Output of a DFT surrogate (not calculations).

Task: estimate the ML-DFT (r2SCAN) result for SiPuO2(AsO4) in P-1.
Answer: hole effective mass 43 mₑ